Machine-learning estimates for real and hypothetical materials (not calculations):

crystal & space group & case & functional & remark & result \\
\hline
Cu2KGaO4 & P-3m1 & K vacancy, in the growth that favours it most & ML-r2SCAN with HSE06 band edges & further charges may be stable & defect formation enthalpy with the Fermi energy at midgap 0.55 eV \\
Ta₃Re on an a-HfO₂ substrate & - & - & ML-r²SCAN & a learned potential made the glass & unrelaxed work of adhesion 3.41 J/m^2 \\
non-crystalline Ge₂₈.₉Ta₅.₁O₅₆.₇N₉.₂ & - & - & ML-r²SCAN & a learned potential made the glass & ΔE_form -2.00 eV per atom \\
Tb2Sn2O7 & Fd-3m & temperature: 300 & ML-r²SCAN & - & direction-averaged phonon thermal conductivity of the isotopically pure crystal at 300 K from the Boltzmann transport equation with r2SCAN 3.7 W m-1 K-1 \\
Ga₂Si₄O₁₁ & P-1 & neutral v(O) defect, O-rich limit & ML-r2SCAN+rVV10 & - & formation energy E_f 4.29 eV \\
LiPrSiO₄ & I-4 & (103) surface, from the bulk band edges & ML-r²SCAN & 4f levels left out & ionization energy 6.98 eV \\
non-crystalline Al-Si-Ge-O (cation ratio Al:Si:Ge = 42:33:25) & - & - & ML-r2SCAN+rVV10 & a learned potential made the glass & per-atom formation energy -2.69 eV per atom \\
C34H24I2O6 & P-1 & - & ML-r2SCAN+rVV10 & - & effective hole mass 6.9 m_0 \\
LaMn₃NiGe₃ & P1 & - & ML-r²SCAN & - & Drude plasma energy ħΩ_p 1.32 eV \\
RaSr₄Ti₈Sn₃O₂₄ & Pmm2 & - & ML-SCAN & - & predicted band-gap energy 1.65 eV \\
Cd₅HgSe₂S₃O & P-1 & - & ML-r2SCAN+rVV10 & - & incompressibility 57 GPa \\
LaW on an a-SiO₂ substrate & - & - & ML-r²SCAN & a learned potential made the glass & unrelaxed work of adhesion 2.36 J/m^2 \\